Estimated by a model fitted to DFT

Crystal	Space group	Case	Method	Result
beta-Ga2O3	C2/m	interstitial Ga next to interstitial Ga	ML-predicted HSE	pair binding energy (positive if bound) for neutral pair from neutral constituents 0.69 eV
tetragonal STO	-	S–Sc defect pair (S_O–Sc_Ti)	ML-predicted HSE	pair binding energy (positive if bound) for neutral pair from neutral constituents 0.45 eV
zinc blende ZnS	F-43m	Cd–K defect pair (Cd_Zn–K_i)	ML-HSE	pair binding energy (positive if bound) for neutral pair from neutral constituents 0.17 eV
h-boron nitride	P63/mmc	C–Cr defect pair (C_i–Cr_i)	ML-estimated HSE	pair binding energy (positive if bound) for neutral pair from neutral constituents 4.22 eV
cubic gallium arsenide	-	As–In defect pair (As_Ga–In_Ga)	estimated HSE	pair binding energy (positive if bound) for (As_Ga–In_Ga)^•• formed from As_Ga^•• + In_Ga^× 0.01 eV
2H-tungsten disulfide	-	S–vacancy defect pair (S_W–Vac_W)	ML-predicted HSE	pair binding energy (positive if bound) for Fermi level at the conduction band minimum 0.05 eV
4H-SiC	P63mc	Ti on Si's site next to interstitial Cu	estimated HSE	pair binding energy (positive if bound) for (Ti_Si–Cu_i)^× formed from Ti_Si^× + Cu_i^× 0.92 eV
ZB indium phosphide	-	I–F defect pair (I_P–F_i)	ML-predicted HSE	pair binding energy (positive if bound) for (I_P–F_i)^• formed from I_P^•• + F_i′ 0.84 eV
HfO2	Pca21	Mg on Hf's site next to W on Hf's site	ML-estimated HSE	pair binding energy (positive if bound) for neutral pair from neutral constituents 5.14 eV
alpha-quartz SiO2	P3221	P on Si's site next to interstitial Be	estimated HSE	pair binding energy (positive if bound) for Fermi level in the middle of the gap 0.17 eV
B1 magnesium oxide	-	C–N defect pair (C_Mg–N_O)	ML-HSE	pair binding energy (positive if bound) for Fermi level at the conduction band minimum 0.8 eV
rutile tin dioxide	-	N–Y defect pair (N_O–Y_Sn)	estimated HSE	pair binding energy (positive if bound) for Fermi level at the valence band maximum 1.79 eV
anatase titanium dioxide	I41/amd	B–Zr defect pair (B_Ti–Zr_Ti)	surrogate HSE	pair binding energy (positive if bound) for (B_Ti–Zr_Ti)^• formed from B_Ti^• + Zr_Ti^× 0.26 eV
baddeleyite (zirconium dioxide)	-	Nb–K defect pair (Nb_Zr–K_i)	estimated HSE	pair binding energy (positive if bound) for Fermi level at the host's own trapped hole's level -0.02 eV
alpha-aluminum oxide	R-3c	As–F defect pair (As_O–F_O)	ML-predicted HSE	pair binding energy (positive if bound) for Fermi level at the conduction band minimum 0.9 eV
HfZrO4 (HZO)	Pc	P–H defect pair (P_O–H_i), an ordered alloy	ML-HSE	pair binding energy (positive if bound) for Fermi level at the host's own trapped hole's level -0.65 eV